Estimates for ideal, clean interfaces

monoclinic MgWO<sub>4</sub>(110) covered by hexagonal Ru(10-10) | ML-r2SCAN+rVV10 (remark: this method failed a lab check: work of separation) | work of separation (WoS) 1.46 J/m2